These calculated values have been blurred a little, so none is exact

Calculations on substitutional B on the Si site adjacent to a H interstitial defect in β-Si$_{3}$N$_{4}$ [P6$_{3}$/m] with approximate hybrid DFT (HSE06) yield a transition level above valence band (0/-2) of 4.28 eV.
Calculations on substitutional Al on the La site in hexagonal La$_{2}$O$_{3}$ [P$\bar{3}$m1] with approximate hybrid DFT (HSE06) yield a transition level above valence band (0/-1) of 4.75 eV.
With approximate hybrid DFT (HSE06), we obtain for Ti on Hf's site in HfZrO4 [Pc] (an ordered alloy) (remark: the host may rearrange around Ti_Hf(+2)) a transition level above valence band (+2/+1) of 0.3 eV.
Calculations on substitutional C on the Ga site adjacent to a Ga vacancy in wurtzite GaN with approximate hybrid DFT (HSE06) yield a transition level above valence band (-1/-2) of 1.82 eV.
Calculations on substitutional C on the As site adjacent to an As vacancy in c-BAs with approximate hybrid DFT (HSE06) (remark: C_As–v_As(0) can rearrange into a lower defect; C_As–v_As(-1) can rearrange into a lower defect) yield a transition level above valence band (0/-1) of 1.5 eV.
Calculations on substitutional O on the F site adjacent to substitutional Y on the Ca site in fluorite CaF$_{2}$ with approximate hybrid DFT (HSE06) (remark: the host may rearrange around O_F–Y_Ca(+2)) yield a transition level above valence band (+2/+1) of 1.32 eV.
With approximate hybrid DFT (HSE06), we obtain for substitutional O on the C site adjacent to substitutional P on the Si site in β-SiC a transition level above valence band (+2/+1) of 0.59 eV.
With approximate hybrid DFT (HSE06), we obtain for substitutional Mg on the Al site adjacent to substitutional Mg on the Al site in w-AlN a transition level above valence band (0/-1) of 0.33 eV.